Estimates, from a fitted model

For each compound: ML-estimated static relative permittivity; ML-estimated melting temperature [K]; ML-estimated modulus of elasticity [GPa]
TiBr2O7: 16.2 640 54
NbAsO4: 30.7 1100 90
Ba5DyHoCl6O5: 13.0 1700 62
PbHfS0.15O2.85: 94 1800 143
HfNbErO6: 22.7 2200 199
Ca2Cu0.3Zn0.7Si2O7: 9.7 1700 99
SrLaScO4: 23.9 2300 174
YbYGe2Mn4O11: 15.1 1800 158